* amorphous Si0.39La0.37Ca0.24O1.575: ML-r2SCAN+rVV10 (remark: a learned potential made the glass) modulus of elasticity in tension 76 GPa
* La3Cr on amorphous SiO2: ML-r²SCAN (remark: a learned potential made the glass; this method failed a lab check) effective work function 3.12 eV